Estimated by a model fitted to DFT

Mg$_4$Ta$_2$O$_9$(0001) deposited on AlN(10$\bar{1}$0) by ML-estimated r2SCAN+rVV10 => work of separation (WoS) 1.95 J m-2
P63/mmc AuSn(0001) on P4/nmm SmSF(001) by ML-estimated r2SCAN+rVV10 (remark: this method failed a lab check: work of separation) => work of separation (WoS) 0.86 J m-2
P6/mmm YCo5(0001) on Cmcm CsCuO(110) by ML-estimated r2SCAN+rVV10 (remark: this method failed a lab check: work of separation) => work of separation (WoS) 0.53 J m-2
BaAg$_2$(112) deposited on TbZn(110) by ML-estimated r2SCAN+rVV10 => work of separation (WoS) 1.65 J m-2
TiAl$_3$(001) deposited on Rb$_2$O(100) by ML-estimated r2SCAN+rVV10 (remark: this method failed a lab check: work of separation) => work of separation (WoS) 0.47 J m-2
P213 PdGa(110) on R-3c GaF3(10-14) by ML-estimated r2SCAN+rVV10 (remark: this method failed a lab check: work of separation) => work of separation (WoS) 0.94 J m-2
PrN(100) deposited on MgSc$_2$S$_4$(100) by ML-estimated r2SCAN+rVV10 => work of separation (WoS) 0.87 J m-2
Fm-3m La(100) on Cmcm YGe3(010) by ML-estimated r2SCAN+rVV10 => work of separation (WoS) 2.86 J m-2